## LiSbPb6WO15 (space group Cm, #8)
ML-r2SCAN results
net magnetic moment μ: 0.000 μ_B/atom

## CrSnO2 (space group Pna2_1, #33)
ML-r2SCAN+rVV10 results
net magnetic moment μ: 0.000 μ_B/atom